Surrogate-model predictions

With estimated HSE06, we obtain for a nearest-neighbor pair of a F interstitial and Mg in place of one Al atom in theta-Al2O3 in C2/m a binding energy at E_F = the conduction band's bottom of -0.18 eV.
Calculations on the Y_Zn-Zn_i complex in wurtzite ZnO in P63mc with surrogate HSE06 (remark: shallow levels aren't counted) yield a +2/+1 level, VBM-referenced of 2.21 eV.
Calculations on substitutional Ta on the Mo site immediately neighbouring the Cr interstitial in molybdenite (MoS2) in P63/mmc with ML-estimated HSE06 yield an energy gain upon Ta_Mo(-1) + Cr_i(+1) → Ta_Mo–Cr_i(0) of 0.57 eV.
With surrogate HSE06, we obtain for the As_Ti substitutional defect and one Mg atom in place of a host Ti atom side by side in anatase TiO2 a binding energy (positive if they attract) (Fermi level at the conduction band's bottom) of 0.03 eV.
With ML-HSE06, we obtain for a N_i interstitial beside an extra, interstitial N atom in monoclinic HfO2 an association energy for N_i(0) + N_i(0) → N_i–N_i(0) of 1.87 eV.
Calculations on As on In's site next to B on In's site in zinc-blende InP with surrogate HSE06 (remark: shallow levels aren't counted) yield a transition level above valence band (+2/+1) of 0.58 eV.
Calculations on a single Co interstitial immediately neighbouring Pt substituting for Si in silicon with ML-predicted HSE06 yield an energy gain upon Pt_Si(0) + Co_i(+1) → Pt_Si–Co_i(+1) of 0.63 eV.
With ML-HSE06, we obtain for the Se-on-N substitution adjacent to one N atom in an interstitial position in alpha-GaN a binding energy of the pair in charge state 0 of 0.37 eV.